| Crystal | Symmetry | Method | m_e* [mₑ] |
|---|---|---|---|
| NaZnF3 (sodium trifluorozincate) | Imma | ML-r²SCAN+U | 0.48 |
| PbAl2S4 | I422 | ML-r²SCAN+rVV10 | 0.75 |
| B7H15ClW2O4 | P1 | ML-r²SCAN+rVV10 | 7.6 |
| FeSeS | P21/c | ML-r2SCAN meta-GGA | 1.84 |
| Nd3Li3Te2O12 | Ia-3d | ML-r2SCAN meta-GGA | 0.59 |
| Yb2Y2RuCO10 | P21212 | ML-r2SCAN meta-GGA | 35 |
| C8H7NS6 | P2_1/m | ML-r²SCAN+rVV10 | 3.2 |
| OsBi4Cl4 | C2/c | ML-r²SCAN+rVV10 | 0.80 |
| Mn3Na2Br8 | Imm2 | ML-r²SCAN+U+rVV10 | 2.43 |
| YSrSe2F | C2 | ML-r2SCAN meta-GGA | 0.54 |
| LiAg2F3 | Immm | ML-r2SCAN meta-GGA | 0.53 |
| BaCa2Te3 | P-3m1 | ML-r²SCAN+rVV10 | 0.39 |
| AuSn4As6O24 | P2_13 | ML-r2SCAN meta-GGA | 5.8 |
| Cd2MgTl3I9 | P-3m1 | ML-r2SCAN meta-GGA | 0.36 |
| WCdPb2O6 | C2/c | ML-r2SCAN meta-GGA | 1.52 |
| AgPO3 (silver(I) metaphosphate) | R3m | ML-HSE06 with spin-orbit coupling where it matters, over all directions | 0.49 |
| Mn2CaF6 | P4_2/mnm | ML-r2SCAN meta-GGA | 0.57 |
| Sr2O2F6 | P-1 | ML-r2SCAN meta-GGA | 13.2 |
| Tl2MnGe3O9 | P63/m | ML-r2SCAN meta-GGA | 0.63 |
| MoWNa4O8 | Cm | ML-r2SCAN meta-GGA | 10.1 |
| BeRb3Cl5 | I4/mcm | ML-r²SCAN+rVV10 | 0.41 |
| Sc2Al3Ag3F18 | P-1 | ML-r2SCAN meta-GGA | 0.70 |
| Cd2NaF5 | Cmcm | ML-r2SCAN meta-GGA | 0.52 |
| KAgS2O7 | P-1 | ML-r2SCAN meta-GGA | 0.63 |
| TaCoNaO4 | P1 | ML-r²SCAN+U+rVV10 | 2.8 |
| Ba5CN4F2 | Amm2 | ML-r2SCAN meta-GGA | 0.74 |
| ScSrSi5O2N7 | P1 | ML-r2SCAN meta-GGA | 3.6 |
| Rb5AcUCo3O10 | C2 | ML-r2SCAN meta-GGA | 13.9 |
| MnBr2·2H2O | C2/m | ML-r²SCAN+U+rVV10 | 0.38 |
| RbSc5Te8 | C2/m | ML-r²SCAN+rVV10 | 0.77 |
| CuBiTeS | P2_1/c | ML-HSE06 with spin-orbit coupling where it matters | 0.31 |
| OsW2Te2Se4 | P1 | ML-r²SCAN+rVV10 | 0.81 |